Machine-learning estimates, not calculations

| Formula | Method | Remark | Work of separation [J/m^2] |
|---|---|---|---|
| BaZrO<sub>3</sub>(100) with a NbRuSb(100) overlayer | estimated r2SCAN+rVV10 | - | 1.4 |
| F-43m NbFeSb(100) on Pbam PbZrO3(001) | estimated r2SCAN+rVV10 | - | 1.6 |
| Pt<sub>2</sub>Si(100) with a Pd<sub>20</sub>Te<sub>7</sub>(01-12) overlayer | estimated r2SCAN+rVV10 | - | 2.6 |
| TiAl<sub>3</sub>(001) with a Nb<sub>3</sub>Pt(111) overlayer | estimated r2SCAN+rVV10 | - | 3.7 |
| cubic CuI(110) with a Pd(111) overlayer | estimated r2SCAN+rVV10 | this method failed a lab check: work of separation | 1.4 |
| TiAl(101)/Al-terminated Ti<sub>3</sub>AlC<sub>2</sub>(0001) (312 MAX type) interface | estimated r2SCAN+rVV10 | this method has passed no lab check, and failed one on pairs that react | 3.2 |
| WN(0001) with an Y<sub>3</sub>Ge<sub>5</sub>(001) overlayer | estimated r2SCAN+rVV10 | - | 3.8 |
| Na(110)/Li<sub>2</sub>O(110) (antifluorite type) interface | estimated r2SCAN+rVV10 | this method failed a lab check: a work of adhesion's change between two substrates | 0.4 |
| NdZn(110) with a LaGa<sub>2</sub>(0001) overlayer | estimated r2SCAN+rVV10 | - | 2.3 |
| Cd(0001) with an Yb(100) overlayer | estimated r2SCAN+rVV10 | - | 1.5 |
| AuSn(10-10) with a Th(100) overlayer | estimated r2SCAN+rVV10 | - | 2.7 |
| Ce(001)/TiO<sub>2</sub>(101) (anatase structure) interface | estimated r2SCAN+rVV10 | this method failed a lab check: a work of adhesion's change between two substrates | 2.4 |